| crystal | space group | case | functional | remark | result |
|---|---|---|---|---|---|
| CaBeSi | P63/mmc | - | ML-r2SCAN+rVV10 | - | E_f -0.4 eV per atom |
| monoclinic NiGeSe3 | C2/m | - | ML-r2SCAN+rVV10 | - | bulk modulus B_0 28 GPa |
| monoclinic Ca7Pd3O12 | C2 | (110)-oriented surface, from the bulk band edges | ML-HSE06 hybrid DFT | - | ionization energy 4.6 eV |
| CuS2 (100) on a BeS (110) substrate, lattice match 2 | - | - | ML-r2SCAN+rVV10 with HSE06 band edges | this method failed a lab check | Schottky barrier height for electrons 2.5 eV |